Output of a DFT surrogate for materials that may not exist (not simulated directly).

## SrLa4Pd5 (P3, #143)
ML-r2SCAN results
ε″ (interband, 1 eV): 27

## Zr2Cu3Ga4 (Cmce, #64)
ML-r2SCAN results
solar-weighted absorptance of an optically thick sample: 42 %